Machine-learning estimates, not calculations

## SrSn (010)/Li (110)
ML-predicted r2SCAN+rVV10 results
work of separation per unit area: 0.73 J/m²

## P42/mnm MoO2(101) on Immm RbO(011)
ML-predicted r2SCAN+rVV10 results
remark: this method failed a lab check: work of separation
work of separation per unit area: 0.57 J/m²

## IrO₂ (110)/ScNiSb (100)
ML-predicted r2SCAN+rVV10 results
remark: this method failed a lab check: work of separation
work of separation per unit area: 3.04 J/m²

## NbRh₃ (110)/LiBr (110)
ML-predicted r2SCAN+rVV10 results
remark: this method failed a lab check: work of separation
work of separation per unit area: 1.09 J/m²

## Nb₃Te (111)/YOF (011̄2)
ML-predicted r2SCAN+rVV10 results
remark: this method failed a lab check: work of separation
work of separation per unit area: 1.58 J/m²

## ThNi₂ (101̄1)/hexagonal Co (101̄0)
ML-predicted r2SCAN+rVV10 results
work of separation per unit area: 3.56 J/m²

## I4/mmm TiAl3(001) on P4/mmm MnPt(110)
ML-predicted r2SCAN+rVV10 results
work of separation per unit area: 4.57 J/m²

## R-3m Ba3P2O8(0001) on R-3 In6WO12(0001)
ML-predicted r2SCAN+rVV10 results
work of separation per unit area: 0.47 J/m²

## Ti (101̄0)/MoGe₂ (100)
ML-predicted r2SCAN+rVV10 results
work of separation per unit area: 4.26 J/m²

## Sr (0001)/Mg₂Sn (111)
ML-predicted r2SCAN+rVV10 results
remark: this method failed a lab check: work of separation
work of separation per unit area: 0.98 J/m²

## P6/mmm YB2(10-11) on Pm-3m BaMoO3(111)
ML-predicted r2SCAN+rVV10 results
work of separation per unit area: 3.19 J/m²

## Zr (101̄1)/tetragonal PbTiO₃ (210)
ML-predicted r2SCAN+rVV10 results
remark: this method failed a lab check: work of separation
work of separation per unit area: 3.29 J/m²

## I4/mmm Ba2ZnN2(101) on P4/nmm NdSF(001)
ML-predicted r2SCAN+rVV10 results
work of separation per unit area: 0.57 J/m²

## ScRh₃ (100)/CoB (210)
ML-predicted r2SCAN+rVV10 results
work of separation per unit area: 4.61 J/m²

## hexagonal La (0001)/Co₂MnGa (110)
ML-predicted r2SCAN+rVV10 results
work of separation per unit area: 2.99 J/m²

## SiC (111)B [F4̄3m]/HfS₂ (0001)
ML-predicted r2SCAN+rVV10 results
work of separation per unit area: 0.62 J/m²

## tetragonal YSi₂ (103)/RhTe (101̄0)
ML-predicted r2SCAN+rVV10 results
work of separation per unit area: 1.43 J/m²

## SrMg (111)/ThRh₃ (111)
ML-predicted r2SCAN+rVV10 results
work of separation per unit area: 2.85 J/m²

## Cr(110) on NiGe(111) (MnP structure)
ML-predicted r2SCAN+rVV10 results
remark: this method has passed no lab check, and failed one on pairs that react
interface separation energy: 3.7 J/m²

## LuN (100)/ε-GaSe (0001)
ML-predicted r2SCAN+rVV10 results
work of separation per unit area: 0.62 J/m²

## Nb (100)/WB (001)
ML-predicted r2SCAN+rVV10 results
work of separation per unit area: 4.72 J/m²

## Sc₂C (0001)/Mo₃B₂ (201)
ML-predicted r2SCAN+rVV10 results
work of separation per unit area: 3.66 J/m²

## SrTiN₂ (001)/Sr₃P₂O₈ (0001)
ML-predicted r2SCAN+rVV10 results
work of separation per unit area: 0.71 J/m²

## LuRh₂ (111)/TaAs₂ (201̄)
ML-predicted r2SCAN+rVV10 results
work of separation per unit area: 2.97 J/m²